Estimates, from a fitted model

Columns: ML-estimated band gap energy [electron volts]; ML-estimated incompressibility [gigapascals]
CsMg$_{4}$In$_{5}$Te$_{12}$, 1.7, 21.3
K0.4Ag1.6PdO2, 0.79, 89
Sm$_{0.97}$Y$_{0.03}$InO$_{3}$, 4.2, 167
SiTe$_{1.92}$S$_{0.08}$, 1.6, 16.6
Ag$_{2}$ZnSn$_{0.04}$Ge$_{0.96}$S$_{4}$, 2.5, 62
Si0.8Ge0.2O2 [P3221], 7.7, 42.7
Ba$_{1.7}$Ca$_{0.3}$SmInSe$_{5}$, 2.2, 43.3
Er$_{3}$InS$_{6}$, 2.2, 77